Learned estimates of DFT results for known or invented materials (not first-principles results):

Formula; Symmetry; Case; Method; Remark; Result
Th2Fe3Si4; P31m; -; ML-PBEsol; -; ρ(300 K) 96 μΩ cm
La₄Ti₃O₁₂(01-12) with a monoclinic MoTe₂(001) overlayer, coincidence cell 2; -; -; ML-r²SCAN+rVV10 with HSE06 band edges; this method failed a lab check; Schottky barrier Φn 3.33 eV
Na₃Cr₂AuSe₆S₃; C2/m, #12; -; ML-r2SCAN; -; hole mass 1.43 mₑ
LiAlH4; Pbcn; at 300 K; ML-r2SCAN; -; κ_lat without phonon-isotope scattering 6.3 W/m-K
Zn₂C (110) surface; Fm-3m, #225; from the bulk band edges; ML-HSE06; -; E_vac − E_VBM 4.40 eV
BaO-terminated BaSnO₃(001) with a Sb(0001) overlayer; -; -; ML-r²SCAN+rVV10 with HSE06 band edges; -; Schottky barrier Φn 0.62 eV
Sc₂GaB₂Pb₃; Cmcm, #63; -; ML-r2SCAN; -; unscreened plasma frequency 4.53 eV
crystalline HfTa–a-ZrO₂ interface; -; -; ML-r2SCAN; "a learned potential made the glass; this method failed a lab check"; effective gate work function φm,eff 3.63 eV
CdRh₂O₄; P-1, #2; -; ML-r2SCAN; -; electronic dielectric permittivity εel (r2SCAN meta-GGA) 8.4
Y₂Te₃ (010) surface; Imm2, #44; from the bulk band edges; ML-HSE06; -; E_vac − E_VBM 5.39 eV
Li2TiF6; P42/mnm; (101) surface, from the bulk band edges; ML-HSE06; -; E_vac − E_VBM 10.56 eV
Au₃Ga₂Te₄; C2/c, #15; -; ML-r2SCAN; -; ρ(300 K) 99 μΩ cm